Neural-network predictions for possibly hypothetical materials (not simulated directly)

ML-r2SCAN+rVV10 run on bilayer CeBr2 (remark: this method failed a lab check) finished: work of separation = 0.203 J/m²
ML-r2SCAN+rVV10 run on BL NbNi2Se3 (remark: this method failed a lab check) finished: work of separation = 0.350 J/m²